Formula  Method  Remark  Electron barrier [eV]
InBi on Cd2SeTe(110)  ML-r²SCAN with HSE06 band edges  this method failed a lab check  0.1
HfRh3 on InP(001)  ML-r²SCAN with HSE06 band edges  this method failed a lab check  0.4
Pt5Ga3/Si(111)  ML-r²SCAN with HSE06 band edges  this method failed a lab check  0.7
Ca5Au2/ZnO(10-10)  ML-r²SCAN with HSE06 band edges  this method failed a lab check  -0.2
PtGe2 on Si(111)  ML-r²SCAN with HSE06 band edges  this method failed a lab check  0.7
EuSi2/Si(110), with La segregated at the interface  ML-r²SCAN with HSE06 band edges  this method failed a lab check  0.5
AgZn on AlP(001)  ML-r²SCAN with HSE06 band edges  this method failed a lab check  0.9
YRh/H-terminated diamond(110)  ML-r²SCAN with HSE06 band edges  this method failed a lab check  4.0
TiAl3 on O-terminated diamond(111)  ML-r²SCAN with HSE06 band edges  this method failed a lab check  3.0
ScIr2/InGaAs2(001)  ML-r²SCAN with HSE06 band edges  this method failed a lab check  -0.2
PdSn4/AlGaAs2(001)  ML-r²SCAN with HSE06 band edges  this method failed a lab check  1.0
ZrGe on AlGaN2(10-10)  ML-r²SCAN with HSE06 band edges  this method failed a lab check  1.6
PtGe2/BP(110)  ML-r²SCAN with HSE06 band edges  this method failed a lab check  1.4
Ti2Cu3 on AlAs(001)  ML-r²SCAN with HSE06 band edges  this method failed a lab check  0.8
Zr2Ag/AlN(0001)  ML-r²SCAN with HSE06 band edges  this method failed a lab check  2.8
TiCu2Al/ZnS(001)  ML-r²SCAN with HSE06 band edges  this method failed a lab check  1.0
V3B2/6H-SiC(0001)  ML-r²SCAN with HSE06 band edges  this method failed a lab check  0.8
ScZn on Ge(110)  ML-r²SCAN with HSE06 band edges  this method failed a lab check  0.4
Sc3RuC4 on 4H-SiC(0001)  ML-r²SCAN with HSE06 band edges  this method failed a lab check  1.4
YIn3/InP(100)  ML-r²SCAN with HSE06 band edges  this method failed a lab check  0.0
TaPt3/SiGe(100)  ML-r²SCAN with HSE06 band edges  this method failed a lab check  0.7
Rh2Sn on ZnO(0001)  ML-r²SCAN with HSE06 band edges  this method failed a lab check  0.0
ScIr/ZnS(110)  ML-r²SCAN with HSE06 band edges  this method failed a lab check  1.1
YPd3/In2AsP(110)  ML-r²SCAN with HSE06 band edges  this method failed a lab check  -0.1
PdGe/GaN(000-1)  ML-r²SCAN with HSE06 band edges  this method failed a lab check  1.3
Ru2Si/GaAs(100)  ML-r²SCAN with HSE06 band edges  this method failed a lab check  0.7
V3Rh/SiGe(110)  ML-r²SCAN with HSE06 band edges  this method failed a lab check  0.7
AuGa on CdSe(10-10)  ML-r²SCAN with HSE06 band edges  this method failed a lab check  0.0
TaCo3/GaN(000-1)  ML-r²SCAN with HSE06 band edges  this method failed a lab check  0.9
Ti3Pt/β-Ga2O3(001)  ML-r²SCAN with HSE06 band edges  this method failed a lab check  -0.1
ErH2/InAs(110)  ML-r²SCAN with HSE06 band edges  this method failed a lab check; 4f levels left out  -0.6
TiSi/F-terminated diamond(110)  ML-r²SCAN with HSE06 band edges  this method failed a lab check  0.9